# Values estimated by a neural network for known or invented materials

the junction between β-Al0.75In0.5Ga0.75O3 and β-(Al0.75Ga0.25)2O3, coherently strained to (−201)-oriented β-Al1.5Ga0.5O3 was studied in an ML model of a dielectric-dependent hybrid + spin-orbit coupling (remark: this method failed a lab check), where its valence-band edge of β-Al0.75In0.5Ga0.75O3 above that of β-Al1.5Ga0.5O3 equals 0.8 eV.